# Approximate values from a learned model for real and hypothetical materials (not calculations)

RbGa3Se5 in P21/c | ML-r2SCAN+rVV10 | ΔE$_{f}$: -0.91 eV per atom
orthorhombic Li$_{4}$CuZnSi$_{2}$ in Cmc2$_{1}$ | ML-DFT-r2SCAN | ω$_{p}$: 4.46 eV
KLiHfTe3 in Pmn21, at 300 K | ML-r2SCAN+rVV10 | lattice thermal conductivity κ$_{pure}$ of isotopically pure material: 1.04 W/m·K
trigonal LiAlW$_{2}$N$_{4}$ in P$\bar{3}$m1, (0001)-oriented surface | ML-DFT-r2SCAN | surface energy per unit area: 1.67 J m⁻²
Fe(110) in contact with Sr-terminated SrHfO$_{3}$(101) | ML-r2SCAN+rVV10 with HSE06 band edges | n-type SBH: 1.97 eV
rhombohedral Cd$_{2}$Ga$_{2}$O$_{5}$ in R3m | ML-DFT-r2SCAN | effective mass (holes): 2.58 m₀
rhombohedral SrThAs$_{2}$ in R$\bar{3}$m | ML-r2SCAN+rVV10 | shear modulus of elasticity: 42.7 GPa
Ag5(PO4)Se in P4/nmm, (001) surface | ML-DFT-r2SCAN | valence band maximum below the vacuum level: 5.48 eV
tetragonal Ca$_{2}$HgZn$_{2}$S$_{5}$ in I$\bar{4}$m2, (001)-oriented surface | ML-r2SCAN+rVV10 | valence band maximum below the vacuum level: 6.16 eV
ZnS0.625Se0.125Te0.25/In0.125Al0.625Ga0.25As0.5Sb0.5 on InP(110) | ML-HSE06 with spin–orbit coupling (remark: this method failed a lab check) | conduction band offset ΔE$_{c}$ (positive if lower in the first layer): 0.58 eV
cubic rubidium magnesium trifluoride in Pm$\bar{3}$m, vacancy on the fluorine sublattice (VF) | ML-r2SCAN with HSE06 band edges (remark: further charges may be stable) | (+/0) level relative to the valence band maximum: 7.12 eV
triclinic Sr$_{3}$Ga$_{3}$P$_{5}$ in P$\bar{1}$ | ML-DFT-r2SCAN | average electron effective mass: 0.68 m₀
Ca(111) on N-ended Ta2N(11−21) (ε-Fe2N structure) | ML-r2SCAN+rVV10 (remark: this method failed a lab check) | interface separation energy: 1.97 J m⁻²
TaSe$_{2}$/MoTe$_{2}$ monolayer junction | ML-r2SCAN+rVV10 with HSE06 band edges (remark: this method failed a lab check) | n-type SBH: 1.37 eV
Pna2$_{1}$ BiInO$_{3}$(110)/4H SiC(0001)A heterojunction | ML-r2SCAN+rVV10 with HSE06 band edges | valence band offset ΔE$_{v}$ (positive if lower in the substrate): -0.92 eV
Mg$_{0.9375}$Cd$_{0.0625}$Se/InP heterostructure on a (001) AlP$_{0.3125}$Sb$_{0.6875}$ substrate | ML-HSE06 with spin–orbit coupling (remark: this method failed a lab check) | conduction band offset ΔE$_{c}$ (positive if lower in the first layer): -0.73 eV
orthorhombic MgMn$_{2}$B$_{6}$ in Cmcm | ML-DFT-r2SCAN | estimated band gap: 0.00 eV
CaYAuSe3 in Cmcm | ML-DFT-r2SCAN | effective mass (holes): 0.70 m₀
trigonal La$_{7}$YPd$_{3}$ in P3m1 | ML-DFT-r2SCAN | ω$_{p}$: 1.87 eV
KNb$_{0.25}$Ta$_{0.75}$O$_{3}$/Ba$_{0.5}$Sr$_{0.5}$Sn$_{0.75}$Ge$_{0.25}$O$_{3}$ heterostructure on a (001) LaInO$_{3}$ substrate | an ML model of a dielectric-dependent hybrid with spin–orbit coupling (remark: this method failed a lab check) | conduction band offset ΔE$_{c}$ (positive if lower in the first layer): -0.60 eV
In$_{0.75}$Al$_{0.1875}$Ga$_{0.0625}$As$_{0.5}$P$_{0.5}$/In$_{0.375}$Al$_{0.625}$As$_{0.875}$Sb$_{0.125}$ heterostructure on a (110) InP substrate | ML-HSE06 with spin–orbit coupling (remark: this method failed a lab check) | conduction band offset ΔE$_{c}$ (positive if lower in the first layer): 0.35 eV
F$\bar{4}$3m ScAuSn(100)/P$\bar{3}$m1 Ge$_{2}$Sb$_{2}$Te$_{5}$(0001) heterojunction | ML-r2SCAN+rVV10 with HSE06 band edges | valence band offset ΔE$_{v}$ (positive if lower in the substrate): 0.52 eV
Cd27Be6Co2S35 in P1, (001) surface | ML-DFT-r2SCAN | surface energy per unit area: 0.57 J m⁻²
cubic calcium monoselenide in Fm$\bar{3}$m, sodium on the calcium site (NaCa) | ML-DFT-HSE06 (remark: further charges may be stable) | acceptor ionization energy (0/-): 0.11 eV